CsW2P2O11 shows an ML-estimated atomic volume of around 15.25 Å³.